Provenance: each value below was estimated by a machine-learned model emulating the named method, and none was calculated or measured. Some random noise has been added.

What does ML-estimated HSE06 give for the neutral-pair binding energy of As on the S sublattice and Mn on the W sublattice in adjacent positions in the monolayer WS2 lattice? about 1.23 eV.
In this work, the neutral binding energy (referenced to the two isolated neutral defects, positive if pairing is favoured) for N substituting for Se as a nearest neighbour of the W adatom in monolayer MoSe2 at the ML-estimated HSE06 level is 1.58 eV.
The ML-estimated HSE06 prediction for the incremental binding energy (separate cluster and interstitial minus the combined complex, all neutral) of the H interstitial held at a cluster of four Sn substituted next to a vacancy in Ge is 1.22 eV.
For an interface holding a sheet density of 5.5e14 N atoms per cm² between Sn(100) and ZnWO4(010) (wolframite structure) (remark: this method failed a lab check: a work of adhesion's change between two substrates), we find the ML-estimated r2SCAN+rVV10 relaxed work of separation (cost per unit area of detaching the film, with the impurity on the more favourable face) to be about 0.8 J/m².
The entry for an extra Na atom between lattice sites and Nb at a site normally held by Cd on neighbouring sites in zinc-blende CdTe records the ML-estimated HSE06 neutral-pair binding energy (positive when the pair is more stable than its separate neutral parts) as 0.4 eV.
Here the bulk-to-interface transfer energy (dopant energy at the best interface site minus that in the semiconductor) for Sc at an interstitial site at the buried interface of amorphous Ga0.7La0.3O1.5-covered Si(001) (remark: an idealized interface; a learned potential made the glass) is given by ML-estimated r2SCAN as -4.1 eV.
For Zn(0001) in contact with SrMoO4(001) (scheelite structure) across an interface containing 5.7 atoms/nm² of Mg (remark: this method failed a lab check: a work of adhesion's change between two substrates), the work of separation expected from ML-estimated r2SCAN+rVV10 is about 1.1 J/m².
Modelling a single As atom replacing Si where WSi2 (MoSi2 type) meets SiGe(110) (remark: an idealized interface) with ML-estimated r2SCAN, one finds that the minimum segregation energy (interface minus semiconductor interior, at the most favourable site) is -0.88 eV.
Within ML-estimated r2SCAN, the interfacial dopant segregation energy for an interface between ZrNi2Si2 and Si(001) containing the B-on-Si substitution (remark: an idealized interface) comes to -0.64 eV.
In the ML-estimated HSE06 description of a complex of the Bi_O substitutional defect and the S_O substitutional defect at nearest-neighbour separation in tetragonal SrTiO3 (remark: all defects neutral), the pair binding energy is 0.6 eV.
